Q: What does ML-r²SCAN+rVV10 give for amorphous Hf51Ta27Sr22 oxide (remark: a learned potential made the glass)?
A: The Young's modulus is 105 GPa.

Q: What does ML-r²SCAN+rVV10 give for a-Si<sub>28.1</sub>B<sub>10.4</sub>O<sub>41.2</sub>N<sub>20.3</sub> (remark: a learned potential made the glass)?
A: The Young's modulus is 98 GPa.

Task: estimate the ML-r²SCAN+rVV10 result for amorphous Nb-doped HfO<sub>2</sub> (17 cation % Nb) (remark: a learned potential made the glass).
Answer: Young's modulus 139 GPa

Task: estimate the ML-r²SCAN+rVV10 result for amorphous aluminum-arsenic-tellurium (19 at.% Al, 14 at.% As and 67 at.% Te) (remark: a learned potential made the glass).
Answer: Young's modulus 21.8 GPa

Q: What does ML-r²SCAN+rVV10 give for amorphous lithium-germanium-selenium (12 at.% Li, 45 at.% Ge and 43 at.% Se) (remark: a learned potential made the glass)?
A: The Young's modulus is 36.4 GPa.

Task: estimate the ML-r²SCAN+rVV10 result for amorphous Fe85Nb15 oxide (remark: a learned potential made the glass).
Answer: Young's modulus 97 GPa

Q: What does ML-r²SCAN+rVV10 give for a-Si<sub>22.9</sub>Hf<sub>6.2</sub>W<sub>3.4</sub>B<sub>1.7</sub>O<sub>55.2</sub>N<sub>10.5</sub> (remark: a learned potential made the glass)?
A: The Young's modulus is 86 GPa.

Q: What does ML-r²SCAN+rVV10 give for a-SiN<sub>0.087</sub> (2.336 g/cc) (remark: a learned potential made the glass)?
A: The Young's modulus is 121 GPa.

Task: estimate the ML-r²SCAN+rVV10 result for a-Ge-Sn-Ga-Zn-O (cation ratio Ge:Sn:Ga:Zn = 71:21:4:4) (remark: a learned potential made the glass).
Answer: Young's modulus 61 GPa

Task: estimate the ML-r²SCAN+rVV10 result for amorphous P40Ag9Se51 (remark: a learned potential made the glass).
Answer: Young's modulus 22.3 GPa

Q: What does ML-r²SCAN+rVV10 give for a-Zn-Al-Sn-Si-O (cation ratio Zn:Al:Sn:Si = 60:17:16:7) (remark: a learned potential made the glass)?
A: The Young's modulus is 106 GPa.

Q: What does ML-r²SCAN+rVV10 give for a-Si<sub>34.3</sub>Y<sub>6</sub>O<sub>23.9</sub>N<sub>35.8</sub> (remark: a learned potential made the glass)?
A: The Young's modulus is 163 GPa.

Q: What does ML-r²SCAN+rVV10 give for amorphous silver-indium-zirconium-arsenic (24 at.% Ag, 23 at.% In, 7 at.% Zr and 46 at.% As) (remark: a learned potential made the glass)?
A: The Young's modulus is 49.9 GPa.

Q: What does ML-r²SCAN+rVV10 give for amorphous La49Al43Zr8 oxide (remark: a learned potential made the glass)?
A: The Young's modulus is 95 GPa.

Q: What does ML-r²SCAN+rVV10 give for a-In-Sr-O (cation ratio In:Sr = 69:31) (remark: a learned potential made the glass)?
A: The Young's modulus is 82 GPa.

Task: estimate the ML-r²SCAN result for cobalt-scandium-aluminum amorphous alloy (67 at.% Co, 24 at.% Sc and 9 at.% Al) (remark: a learned potential made the glass; the modulus is about 15% above a fully relaxed glass's).
Answer: Young's modulus 112 GPa